About these data: all values are estimated by a machine-learned model of the named method and are neither calculated nor measured. Some random noise has been added.

Based on ML-estimated HSE06, the pair binding energy (neutral charge states, negative if unbound) for Ru on the Ge sublattice and one Ba atom in place of a host Si atom on neighbouring sites in SiGe (F-43m) is estimated at 1.8 eV.
What does ML-estimated HSE06 give for the neutral binding energy (referenced to the two isolated neutral defects, positive if pairing is favoured) of Si (Fd-3m) containing W at an interstitial site and an extra Sc atom between lattice sites as nearest neighbours? 1.2 eV.
As for Ge containing the Be-on-Ge substitution and an extra O atom between lattice sites as nearest neighbours, the complex binding energy (sum of the two neutral formation energies minus that of the neutral pair) with ML-estimated HSE06 comes out at about 1.3 eV.
The entry for Al substituting for Si directly beside Ru on a host lattice site in silicon (remark: all defects neutral) records the ML-estimated HSE06 binding energy as 0.3 eV.
Within the ML-estimated HSE06 approximation, the neutral-pair binding energy (positive when the pair is more stable than its separate neutral parts) for silicon containing an interstitial Fe atom and a single Zr atom replacing Si as nearest neighbours takes the value 2.0 eV.
When an interstitial Na atom captured by a vacant lattice site in Ge is treated with ML-estimated HSE06, the neutral complex binding energy is 1.3 eV.
ML-estimated HSE06 | silicon with Ni occupying one Si site sitting right next to a vacancy | pair stabilization energy (energy saved by combining two neutral defects into a neutral complex) | 2.0 eV
For reference, the ML-estimated HSE06 sequential binding energy (energy with which the preformed neutral cluster holds one further neutral interstitial) for the Pd_i defect held at the MgV cluster in Ge (Fd-3m) is 2.4 eV.
The ML-estimated HSE06 result for the binding energy of the nearest-neighbour configuration of the S_Si substitutional defect and the Hf interstitial in SiGe (F-43m) (remark: all defects neutral) is about 2.09 eV.
For the pair dissociation energy (energy needed to split the neutral pair into isolated neutral defects) for the nearest-neighbour pair of one Na atom in place of a host Si atom and O at an interstitial site in SiGe, ordered as zinc blende (the real alloy is random), the ML-estimated HSE06 value is 1.5 eV.
The entry for a pair of adjacent defects in SiGe, ordered as zinc blende (the real alloy is random) comprising an extra O atom between lattice sites and one S atom in place of a host Si atom records the ML-estimated HSE06 neutral-state binding energy as 0.64 eV.
We consider O at a site normally held by Ge paired with the Zr-on-Ge substitution at nearest-neighbour distance in SiGe, ordered as zinc blende (the real alloy is random), for which the ML-estimated HSE06 binding energy (neutral pair relative to its separate neutral parts, positive if bound) is about 1.58 eV.
For Sb at a site normally held by Si adjacent to an extra Co atom between lattice sites in SiGe, ordered as zinc blende (the real alloy is random), ML-estimated HSE06 gives the pair binding energy (neutral charge states, negative if unbound) as about 0.6 eV.
Result for a vacancy with four Al on neighbouring lattice sites in germanium with an interstitial F atom attached (remark: all defects neutral), ML-estimated HSE06 level, binding energy of the added interstitial: about 2.8 eV.
The ML-estimated HSE06 prediction for the interstitial trapping energy of Ge (Fd-3m) containing the C_i defect attached to the C3V cluster (remark: all defects neutral) is 4.7 eV.
If you need the neutral-interstitial binding energy for interstitial N held at a vacancy decorated with one Te on adjacent substitutional sites in Si (Fd-3m), ML-estimated HSE06 gives about 4.32 eV.
For a defect pair in Ge with the Nb interstitial next to one vanadium atom in place of a host Ge atom, ML-estimated HSE06 gives the neutral-pair binding energy as about 2.31 eV.
